Estimated by a model fitted to DFT

| crystal | theory | work of separation W_sep [J/m^2] |
|---|---|---|
| P4/mmm PdHg(101) on R-3m PtCoO2(0001) | ML-predicted r2SCAN+rVV10 | 3.87 |